Machine-learning estimates for possibly hypothetical materials (not calculations):

We ran ML-r2SCAN on the (10-14) face of Tm2TeS [R-3m] and found that its WF is 2.7 eV.